Estimates, from a fitted model

For each compound: ML-estimated elastic modulus E [GPa]; ML-estimated T_m [K]
InF2 is 38.4 770
N1 O1 Ti1 Zr1 is 304 2500
Fe7Au6 (R-3m) is 135 1400
Lu1 Ni1 O1 P1 is 173 1800
Au2 S3 is 37.0 760
Hf0.59Ti0.41N is 425 3200
Fe0.4Mn0.6 (Fm-3m, cubic) is 197 1500
Nb0.07Mo0.93C is 521 2800
Hf0.84V0.16B2 (P6/mmm) is 526 3300
Pt2.33Ni2Sn0.67 is 190 1500
Nd0.5Yb2.5NbO7 is 201 2400
C3 Cr1 Nb1 Zr1 (Fm-3m, cubic) is 414 2800
Ta0.95V0.05N0.98 is 480 2800
Ag1 In3 is 29.6 490
Nb5.3Co7.7 (R-3m, rhombohedral) is 236 1600
Al1 Mn1 Rh2 is 216 1900
Bi0.54Cu0.46Pt3 is 150 1500
Ga4 Mg1 O7 is 143 2000
ZnAgNi2Sb2 is 108 1100
Re0.4Cr0.6 (P63/mmc, hexagonal) is 313 2100
Mn0.99Ni0.01 is 182 1500
Nb1 Sn1 W1 is 229 2000
C6 Cu1 O1 Ti5 is 297 2300
Be0.99Si0.01 is 308 1700